1. interface between Os(0001) and Ga₂O₃(011̄2) (corundum type): ML-r2SCAN+rVV10 with HSE06 band edges electron barrier 1.53 eV